Machine-learning estimates, not calculations

Within ML-predicted r2SCAN+rVV10, BaZrO3(110) with an AgInS2(101) overlayer is found to have a work of separation of 0.97 J/m². Within ML-predicted r2SCAN+rVV10, Sr3As4(010) with a Ni2In3(0001) overlayer (remark: this method failed a lab check: work of separation) is found to have a work of separation of 1.17 J/m². Within ML-predicted r2SCAN+rVV10, Pm-3m YbIn(110) on I4/mmm Sr2TiO4(001) (remark: this method failed a lab check: work of separation) is found to have a work of separation of 0.84 J/m². Within ML-predicted r2SCAN+rVV10, InS(100) with a ZrRh3(100) overlayer (remark: this method failed a lab check: work of separation) is found to have a work of separation of 2.38 J/m². Within ML-predicted r2SCAN+rVV10, Ti5Se4(110) with a LaH2(110) overlayer is found to have a work of separation of 1 J/m². TaIr3(100) with a LaGa2(0001) overlayer was studied in ML-predicted r2SCAN+rVV10, where its work of separation equals 3.98 J/m². Within ML-predicted r2SCAN+rVV10, Ni3Sn4(001) with a Ti3AlC(100) overlayer is found to have a work of separation of 3.32 J/m². Pm-3n V3Ge(100) on Pm-3m Ca3PN(100) was studied in ML-predicted r2SCAN+rVV10 (remark: this method failed a lab check: work of separation), where its work of separation equals 2.11 J/m². Li3P(0001) with a TaO2(110) overlayer was studied in ML-predicted r2SCAN+rVV10 (remark: this method failed a lab check: work of separation), where its work of separation equals 1.37 J/m². Cu(111) with a ScB2(11-20) overlayer was studied in ML-predicted r2SCAN+rVV10, where its work of separation equals 3.43 J/m². Within ML-predicted r2SCAN+rVV10, P42/mnm CrO2(100) on Im-3m Ta(100) is found to have a work of separation of 4 J/m². Pm-3m ThRh3(100) on I4/mmm NbPd3(001) was studied in ML-predicted r2SCAN+rVV10, where its work of separation equals 6.85 J/m². Within ML-predicted r2SCAN+rVV10, CdSnP2(100) with a NiB(010) overlayer (remark: this method failed a lab check: work of separation) is found to have a work of separation of 1.55 J/m². GaAs(110) with a SrNbO3(100) overlayer was studied in ML-predicted r2SCAN+rVV10 (remark: this method failed a lab check: work of separation), where its work of separation equals 1.35 J/m². the Ni(001)–AlN(11−20) interface was studied in ML-predicted r2SCAN+rVV10 (remark: this method failed its lab check), where its work of separation equals 2.48 J/m². Within ML-predicted r2SCAN+rVV10, ScSb(100) with a Ru(0001) overlayer is found to have a work of separation of 2.73 J/m².